# Machine-learning estimates

ML-r²SCAN gives a-Fe₀.₇₆Ni₀.₁₃Zr₀.₀₆Y₀.₀₅ (remark: a learned potential made the glass) a formation energy per atom of 0.06 eV per atom.
ML-r2SCAN+rVV10 gives amorphous Ta54Y42La4 oxide (remark: a learned potential made the glass) a formation energy per atom of -3.43 eV per atom.
ML-r²SCAN gives non-crystalline Fe₀.₄₄Si₀.₃₅P₀.₂₁ (remark: a learned potential made the glass) a formation energy per atom of -0.09 eV per atom.
ML-r²SCAN gives a-Zr₀.₇₉Fe₀.₁₁Pd₀.₁ (remark: a learned potential made the glass) a formation energy per atom of -0.05 eV per atom.
ML-r2SCAN+rVV10 predicts that non-crystalline P₀.₇₃Si₀.₁₆La₀.₁₁O₂.₃₁ (remark: a learned potential made the glass) has a formation energy per atom of -2.55 eV per atom.
ML-r2SCAN+rVV10 gives amorphous Hf42Ba39La15Ni4 oxynitride with 22% N (remark: a learned potential made the glass) a formation energy per atom of -2.97 eV per atom.
ML-r2SCAN+rVV10 gives non-crystalline Sn₀.₇₆Zr₀.₁₅In₀.₀₉Ox (remark: a learned potential made the glass) a formation energy per atom of -2.02 eV per atom.
ML-r2SCAN+rVV10 gives amorphous Hf66Na19P8Ba7 oxide (remark: a learned potential made the glass) a formation energy per atom of -3.45 eV per atom.
ML-r²SCAN gives a-Fe₀.₆₂Al₀.₁₅Si₀.₁₃Co₀.₁ (remark: a learned potential made the glass) a formation energy per atom of -0.09 eV per atom.
ML-r2SCAN+rVV10 predicts that non-crystalline Pb₀.₈₂Ti₀.₁₈Ox (remark: a learned potential made the glass) has a formation energy per atom of -1.70 eV per atom.
ML-r2SCAN+rVV10 predicts that non-crystalline Al₀.₃₅Na₀.₂₇Hf₀.₂₁Zr₀.₁₇O₁.₄₂ (remark: a learned potential made the glass) has a formation energy per atom of -3.25 eV per atom.
ML-r2SCAN+rVV10 predicts that amorphous P47Zn36H17 at 1.849 g/cm³ (remark: a learned potential made the glass) has a formation energy per atom of -0.16 eV per atom.
ML-r2SCAN+rVV10 gives non-crystalline boron aluminum oxynitride (B₀.₅₃Al₀.₄₇O₀.₉₆₅N₀.₃₅₇) (remark: a learned potential made the glass) a formation energy per atom of -2.32 eV per atom.
ML-r2SCAN+rVV10 gives non-crystalline Zr₀.₄₁La₀.₃Ta₀.₂₉O₂ (remark: a learned potential made the glass) a formation energy per atom of -3.54 eV per atom.
ML-r2SCAN+rVV10 predicts that amorphous In56Zn24Si20 oxide (remark: a learned potential made the glass) has a formation energy per atom of -2.02 eV per atom.
ML-r2SCAN+rVV10 predicts that non-crystalline W₀.₆₈B₀.₂₄H₀.₀₈ (mass density 2.053 g cm⁻³) (remark: a learned potential made the glass) has a formation energy per atom of 0.26 eV per atom.
ML-r2SCAN+rVV10 predicts that amorphous As12Ge9Se79 (remark: a learned potential made the glass) has a formation energy per atom of -0.03 eV per atom.
ML-r2SCAN+rVV10 predicts that non-crystalline As₀.₃₅Ga₀.₃₄Te₀.₃₁ (remark: a learned potential made the glass) has a formation energy per atom of -0.17 eV per atom.
ML-r2SCAN+rVV10 predicts that non-crystalline La₀.₈₆B₀.₁₁Hf₀.₀₃Ox (remark: a learned potential made the glass) has a formation energy per atom of -3.60 eV per atom.
ML-r2SCAN+rVV10 gives non-crystalline Mg₀.₃₈W₀.₃₄Ge₀.₂₃Sn₀.₀₅O₁.₉₆ (remark: a learned potential made the glass) a formation energy per atom of -2.32 eV per atom.
ML-r2SCAN+rVV10 predicts that non-crystalline Zn₀.₆₁Y₀.₃₉O₁.₂ (remark: a learned potential made the glass) has a formation energy per atom of -2.53 eV per atom.
ML-r2SCAN+rVV10 gives non-crystalline silicon aluminum oxynitride (Si₀.₉₂Al₀.₀₈O₀.₁₉₂N₁.₁₇₉) (remark: a learned potential made the glass) a formation energy per atom of -1.32 eV per atom.
ML-r2SCAN+rVV10 predicts that non-crystalline hafnium aluminum silicon oxynitride (Hf₀.₇₉Al₀.₁₅Si₀.₀₆O₁.₆₇₆N₀.₁₆₆) (remark: a learned potential made the glass) has a formation energy per atom of -3.42 eV per atom.
ML-r²SCAN gives a-Fe₀.₆₂Ti₀.₂₁Mo₀.₁₇ (remark: a learned potential made the glass) a formation energy per atom of 0.13 eV per atom.